compound, space group, method, remark, result
Ba2Mg2Mn6Cd5Te15, Pbam, ML-HSEsol, -, static permittivity 15.4
monolayer α-In2Se3 (tetrahedral In down) on MoSi2(110), -, ML-r2SCAN+rVV10 with HSE06 band edges, this method failed a lab check, electron barrier 0.15 eV